To the reader: each result here is what a machine-learned model estimates the named functional would give, not a calculation or measurement. Some random noise has been added.

Note that the estimated r²SCAN energy of segregation (dopant at the optimal interface site minus dopant in the semiconductor) for sodium at an interstitial site at the interface of a-Ti0.8B0.2O1.63N0.18 on SiGe(100) (remark: an idealized interface; a learned potential made the glass) is -3.61 eV.
If estimated HSE is used for a single Mg2V defect in silicon after capturing one sodium atom in an interstitial position, the resulting sequential binding energy (energy with which the preformed neutral cluster holds one further neutral interstitial) is 1.99 eV.
In the estimated HSE description of the vacancy-dopant cluster Al3SeV in diamond-cubic Ge (Fd-3m, #227) (remark: all defects neutral), the total binding energy is 3.88 eV.
Our estimated HSE estimate of the E_b (neutral defects, positive if bound) for a vacancy of Se next to Li on W's site in 2H-WSe2 (P63/mmc) is 1.25 eV.
Based on estimated HSE, the pair binding energy for neutral defects (> 0 is attractive) for Ag on Ge's site next to interstitial H in diamond-cubic Ge (Fd-3m) is estimated at 1.8 eV.
The estimated r²SCAN prediction for the segregation energy (dopant energy at the best interface site minus that inside the semiconductor) of an interface between Zr (hcp) and Ge(111) containing indium substituting for Ge (remark: an idealized interface) is about -0.71 eV.
